ML estimates for known or invented materials.

* Nb3NaN4 (P6_3/mmc): ML-PBEsol bulk modulus 213 GPa
* W2CrLiO8(11-1) surface (C2/c), from the bulk band edges: ML-HSE06 ionization energy 8.54 eV